Sc2Mn5TiSi2 in P4/mbm, tetragonal; ML-r²SCAN; interband ε2 (1.25 eV): 26.1